Compound & Space group & System & Functional & Remark & Result \\
\hline
(Ta$_{2}$O$_{5}$)$_{0.324}$(HfO$_{2}$)$_{0.353}$(Y$_{2}$O$_{3}$)$_{0.147}$(TiO$_{2}$)$_{0.176}$ glass & - & - & ML-r2SCAN+rVV10 & a learned potential made the glass & average cation coordination 6.1 \\
Ba2Sr2Zr2Mn2O11 & P-1 & - & ML-DFT (r2SCAN) & - & density 5.9 g cm⁻³ \\
tetragonal spinel V$_{2}$MnO$_{4}$ & I4$_{1}$/a & - & ML-r2SCAN+U & - & maximum phonon gap 4 1/cm \\
Hf3Zr3CoBi2 & P3m1 & - & ML-DFT (r2SCAN) & - & crystal binding energy relative to isolated atoms 5.4 eV per atom \\
SnCrKCl$_{6}$ & P312 & - & ML-r2SCAN+U+rVV10 & - & electron mass m* in the basal (ab) plane 14 m_e \\
Al$_{4}$Mn$_{4}$F$_{25}$ & P1 & - & ML-r2SCAN+U & - & largest local moment 3.3 μ_B \\
PbTi$_{3}$P$_{8}$O$_{28}$ & R3 & (11$\bar{2}$0)-oriented surface, from the bulk band edges & ML-r2SCAN+U & - & EA 6.8 eV \\
ZrSe$_{3}$ & P2$_{1}$/m & $\mathrm{Cl_{Se}}$ center & ML-hybrid DFT (HSE06) & further charges may be stable & donor level (0/+) below E$_{c}$ 0.0 eV \\